Machine-learning estimates, not calculations

La(001) on BaWO4(001) (scheelite structure) / ML-r²SCAN+rVV10 (remark: this method failed a lab check: a work of adhesion's change between two substrates) / work of separation 0.86 J/m²
Im-3m Ir3Ge7(110) on Pm-3m Sc3InN(110) / ML-r²SCAN+rVV10 / work of separation 2.95 J/m²
Cmcm ZrSi(010) on Pnma TlF3(010) / ML-r²SCAN+rVV10 (remark: this method failed a lab check: work of separation) / work of separation 3.19 J/m²
B2 HoMg (110) on cubic Ba3SnO (110) / ML-r²SCAN+rVV10 / work of separation 0.9 J/m²